Properties predicted by machine learning for real and hypothetical materials

Pr3Y2 (space group P4/mbm); ML-DFT (r2SCAN); stiffness coefficient c11 58 GPa
MnCr2TiO6 (space group R3); ML-r2SCAN+U; stiffness coefficient c11 346 GPa